Machine-learning estimates, not calculations

surrogate HSE06 run on β-Ga2O3, first-neighbour pair formed by Li at an interstitial site and Li at an interstitial site finished: binding energy for E_F pinned at the host's own trapped hole's level = -0.19 eV
ML-estimated HSE06 run on diamond cubic Si (Fd-3m), Se_Si-Be_i pair finished: Fermi-level-dependent binding energy at mid-gap = 0.79 eV
ML-HSE06 run on polar orthorhombic HfO2, P on O's site next to W on Hf's site finished: binding energy of the complex formed via P_O(-1) + W_Hf(-2) → P_O–W_Hf(-3) = 0.74 eV
ML-predicted HSE06 run on β-Si3N4 (P63/m), substitutional Si on the N site with substitutional Ta on the Si site as its nearest neighbour finished: defect-pair binding energy for Si_N(+1) + Ta_Si(+1) → Si_N–Ta_Si(+2) = -0.28 eV
estimated HSE06 run on cubic BN, substitutional fluorine on the nitrogen sublattice next to sulfur at a nitrogen site finished: energy gain upon F_N(+2) + S_N(+1) → F_N–S_N(+3) = -1.4 eV
ML-HSE06 run on hexagonal GaN, As on N's site next to Zr on Ga's site finished: binding energy (positive if they attract) (Fermi level at mid-gap) = -0.14 eV
ML-predicted HSE06 run on 4H-SiC, single Ba atom replacing C and B at a site normally held by Si side by side finished: binding energy with pair and constituents neutral = 3.56 eV
ML-predicted HSE06 run on c-In2O3, F on the O sublattice and Sb at a site normally held by In on neighbouring sites finished: binding energy (positive if they attract) (between neutral defects) = -0.49 eV
ML-predicted HSE run on wurtzite AlN (P63mc), Y on Al's site next to interstitial vanadium (V, which isn't a vacancy) finished: association energy for Y_{Al}^{0} + vanadium_{i}^{-} -> (Y_{Al}–vanadium_{i})^{-} (isolated defects minus complex) = 0.79 eV
ML-HSE06 run on cubic GaAs, Ga on As's site next to Na on Ga's site finished: neutral-state association energy = 1.44 eV
surrogate HSE06 run on rutile SnO2, single Fe atom replacing Sn and a single N atom replacing O on neighbouring sites finished: binding energy of the +3 complex = 0.97 eV
ML-predicted HSE06 run on alpha-SnO (P4/nmm), nearest-neighbour configuration of one Sc atom in place of a host Sn atom and one Cu atom in an interstitial position finished: binding energy evaluated at the conduction band's bottom = 0.55 eV